Machine-learning estimates, not calculations

Within estimated r2SCAN+rVV10, a NbPd3(101) (I4/mmm)/Li3Sb(111) (Fm-3m) junction (remark: this method failed a lab check: work of separation) is found to have a work of separation of 1.81 J/m2.

an YTaO4(001) (P2/c)/PbSb2O6(10-12) (P-31m) junction was studied in estimated r2SCAN+rVV10, where its work of separation equals 1.52 J/m2.

I4/mmm In(101) on Pnma Ca2Si(100) was studied in estimated r2SCAN+rVV10 (remark: this method failed a lab check: work of separation), where its work of separation equals 1.3 J/m2.

W(110) deposited on BaF2(111) (fluorite type) was studied in estimated r2SCAN+rVV10 (remark: this method failed a lab check: a work of adhesion's change between two substrates), where its work of separation equals 0.73 J/m2.

Within estimated r2SCAN+rVV10, an YCu5(10-10) (P6/mmm)/BiVO4(010) (Pbcn) junction (remark: this method failed a lab check: work of separation) is found to have a work of separation of 1.93 J/m2.

Within estimated r2SCAN+rVV10, a NiSi2(110) (Fm-3m)/HfRu(100) (Pm-3m) junction is found to have a work of separation of 4.29 J/m2.

Au(001) deposited on TiB(210) (FeB type) was studied in estimated r2SCAN+rVV10 (remark: this method has passed no lab check, and failed one on pairs that react), where its work of separation equals 3.22 J/m2.

a Pt2Si(101) (I4/mmm)/Nb3Te(110) (Pm-3n) junction was studied in estimated r2SCAN+rVV10, where its work of separation equals 4.41 J/m2.

a TaN(10-10) (P-62m)/Pt2Ge3(100) (Pnma) junction was studied in estimated r2SCAN+rVV10, where its work of separation equals 3.18 J/m2.

a WS2(0001) (P63/mmc)/MgB4(100) (Pnma) junction was studied in estimated r2SCAN+rVV10, where its work of separation equals 0.47 J/m2.

a ScB12(111) (Fm-3m)/Ge2ON2(010) (Cmc21) junction was studied in estimated r2SCAN+rVV10 (remark: this method failed a lab check: work of separation), where its work of separation equals 3.48 J/m2.

a SrTl(110) (Pm-3m)/Cu6Sn5(001) (C2/c) junction was studied in estimated r2SCAN+rVV10, where its work of separation equals 1.61 J/m2.